# Surrogate-model predictions for possibly hypothetical materials

- (001) Mn$_{31}$CuSi$_8$B$_{12}$ surface (Pm, no. 6): an ML model of the study of adsorption in HSE06 (starting from r²SCAN's structures) E$_{ads}$(H) from HSE06 -0.8 eV
- FePdIn$_4$ intermetallic (Cmcm, no. 63), neutral vacant In site, In-rich: ML-r²SCAN defect formation energy 1.0 eV
- NiRhIr$_2$ intermetallic (I$\bar{4}$m2, no. 119): ML-r²SCAN estimated VBM–CBM gap 0.0 eV
- R-3m LaCuO2(01-12) on Pm-3m KZnF3(100): ML-r²SCAN+rVV10 with HSE06 band edges barrier height for holes going from the film to the substrate 2.9 eV
- monolayer ZrS$_3$ supported on TiSe$_2$: ML-r²SCAN+rVV10 unrelaxed work of separation W$_{sep}$ 0.3 J/m2
- Al4Sc6O15 (R3): ML-r²SCAN0 (remark: without LO-TO splitting) highest Γ-point phonon frequency 810 cm⁻¹
- monolayer InSe supported on graphite: ML-r²SCAN+rVV10 unrelaxed work of separation W$_{sep}$ 0.3 J/m2
- CaSiO$_3$ (monocalcium silicate) (Cmcm, no. 63), (130) facet: ML-r²SCAN surface energy σ 0.7 J/m2
- Ga$_8$HgCa$_{15}$Li$_8$Te$_{32}$ (I$\bar{4}$, no. 82): ML-HSEsol formation enthalpy -1.2 eV atom⁻¹
- Cd2SeS (P-4m2), Nd on Cd's site, in the growth that favours it most: ML-r²SCAN+rVV10 with HSE06 band edges (remark: further charges may be stable) formation energy ΔE$_f$ with the Fermi level at the center of the bandgap 0.6 eV
- Cu(001) on VC(001) (rock salt structure): ML-r²SCAN+rVV10 (remark: this method failed a lab check) ideal work of separation 2.5 J/m2
- Cu$_3$Ag$_3$P$_2$S$_8$ (P1, no. 1), Ni on the Ag site, in the growth environment that most promotes this defect: ML-r²SCAN with HSE06 band edges (remark: further charges may be stable) formation energy ΔE$_f$ with the Fermi level at the center of the bandgap 0.7 eV